Estimates, from a fitted model

ML-estimated volume per atom [Å^3]:
ThTl2Cr3Te2S, 23.0
UAs2O6, 15.04
AmBr0.08I1.92, 38.2
KNp2S6, 23.8
Pa6H4FeBr2O2, 16.30
Cs2UZn3Se6, 29.7
UNd6O12 [No. 148], 15.80
UBiC4S6N2, 23.2
CsUSbO6, 18.16
UCl3F8, 18.33
CsLi0.1Ag0.9US3, 27.4
K2SrTh2W6O24, 13.95
U2CoH16Li8O10, 8.57
U2Ag2SO10, 14.99
UH9O3Se2F5, 11.98
Th2SnH2, 19.63
RbPa0.7Sb0.3F6, 17.42
Na3UCu4S6, 19.18
Pu31Cu20, 22.0
U2Bi2H12Br4O13, 14.26
ThSe0.1Te0.9, 28.4
U4As7Os8 [No. 11], 17.10
Pu3Ge, 23.3